Properties predicted by machine learning (not calculations).

ML-r2SCAN with hybrid band edges gives an a-B₀.₆N₀.₄O₁.₉ gate dielectric on 4H-SiC (remark: a learned potential made the glass; this method failed a lab check) a conduction-edge offset (insulator relative to the semiconductor) of 2.4 eV.